Surrogate-model predictions

Compound	Functional	Remark	Work of interfacial separation [J m⁻²]
hexagonal YCu5(0001) deposited on cubic InP(100)	ML-estimated r2SCAN+rVV10	this method failed a lab check: work of separation	2.63